- NiNb$_{3}$O$_{8}$ in C2: ML-r2SCAN+U and HSE06 highest electromechanical coupling k² in the thickness-shear mode 7.7 %
- Na2CdGe2Se6 in Cc: ML-DFT-r2SCAN highest electromechanical coupling k² in the thickness-shear mode 5.7 %
- Sc$_{3}$InSe$_{6}$ in R3: ML-DFT-r2SCAN highest electromechanical coupling k² in the thickness-shear mode 0.2 %
- Sr$_{4}$AuO(BO$_{3}$)$_{3}$ in Cm: ML-r2SCAN and HSE06 highest electromechanical coupling k² in the thickness-shear mode 6.5 %